# Predictions of a model fitted to DFT for known or invented materials (not first-principles results)

IrInMg2O6 (space group R3) | ML-r²SCAN | predicted band gap 0.1 eV